* SrZnCo(PO4)2 [P-1]: ML-r²SCAN+U and HSE06 ε(0) 8.7
* MgAsF7 [Imma]: ML-DFT-r2SCAN ε(0) 4.32
* iridium diarsenide [P2/c]: ML-DFT-r2SCAN ε(0) 25.2
* Li2Ca2US6 [P-1]: ML-DFT-r2SCAN ε(0) 13.5